Learned estimates of DFT results.

According to ML-r2SCAN+D4, the (001) surface of zirconium palladium sulfide (ZrPdS) (No. 71) has a vacuum work function of 4.5 eV.
At the ML-r2SCAN level, the Ni2Ge/AlGaN2(0001) metal-semiconductor junction shows an interfacial energy of 1.7 J/m2.
According to ML-r2SCAN+rVV10 with HSE06 band edges, the Ir(001)/orthorhombic perovskite-type YAlO3(001) interface has an electron Schottky barrier of 4.0 eV.
According to ML-r2SCAN, the (104) surface of PtIr7GaMg16Y7 (No. 81) has a vacuum work function of 3.5 eV.
According to ML-r2SCAN, Ta3Nb3Pd2 (C2/m) has an ω_p of 4.0 eV.
At the ML-r2SCAN+rVV10 with HSE06 band edges level, a ScGe2(010)/CaBr2(110) stack (remark: this method failed a lab check) shows an electron Schottky barrier of 1.8 eV.
At the ML-HSE06 level, Pb2TiO3(PuO3) (R3) shows a static dielectric constant ε_0 of 54.
According to ML-r2SCAN, the (010) surface of yttrium copper germanide (Y3Cu2Ge3) (No. 63) has a F adsorption energy (r2SCAN) of -2.6 eV.
At the ML-r2SCAN level, the (001) surface of C8H32N4O16P4 (P-1) shows a valence band maximum below the vacuum level of 6.6 eV.
According to ML-r2SCANh, Ag3Rb10K5S3O6 (No. 146) has a formation energy from the elements of -1.1 eV per atom.
At the ML-r2SCAN+rVV10 level, N14H12O5 (P-1) shows a hole effective mass of 13 mₑ.
According to ML-r2SCAN with HSE06's shift, glassy 74SnO2–26TiO2 (mol%) (remark: a learned potential made the glass; this method failed a lab check) has a predicted optical band gap (Tauc) of 3.2 eV.
According to ML-r2SCAN, platinum niobium boride (PtNbB2) (No. 11) has a predicted band gap E_g of 0.0 eV.
According to ML-r2SCAN+rVV10, YSi(010) deposited on cubic ZnS(110) (remark: this method failed a lab check) has an interface separation energy of 1.3 J/m2.
According to ML-r2SCAN+rVV10, the 1L SnS2/Bi(0001) interface has an unrelaxed work of separation W_sep of 0.3 J/m2.
At the ML-r2SCAN level, InSbTeSe2 (No. 160) shows a predicted band gap E_g of 0.6 eV.
At the ML-r2SCAN level, CuFe on amorphous Al2O3 with 2 O/nm² between them (remark: a learned potential made the glass) shows an unrelaxed work of separation of 1.7 J/m2.
According to ML-r2SCAN, Tl3SiS (R-3m) has a predicted band gap E_g of 0.0 eV.
According to ML-HSE06+D3, Ag3AtI2 (No. 1) has a predicted band gap E_g of 2.2 eV.
According to ML-r2SCAN+D4, PtY4AsSe2 (No. 10) has a bulk modulus K of 77 GPa.
At the ML-r2SCAN level, the (201) surface of CsRh3O6 (C2/m) shows a vacuum work function of 4.2 eV.
At the ML model of a dielectric-dependent hybrid with spin–orbit coupling level, the PbHf0.75Ti0.25O3/CaSnO3 heterojunction on BaZr0.5Sn0.5O3(001) (remark: this method failed a lab check) shows a VBM of PbHf0.75Ti0.25O3 relative to CaSnO3 of 1.4 eV.
According to ML-r2SCAN+rVV10 with HSE06 band edges, Cd_i in ordered Cd0.25Zn0.75Te (No. 215) (remark: further charges may be stable) has an E(0/+1) - E_VBM of 1.5 eV.
According to ML-r2SCAN+D3, glassy Sb24Si16Se60 (remark: a learned potential made the glass) has a formation energy of -0.3 eV per atom.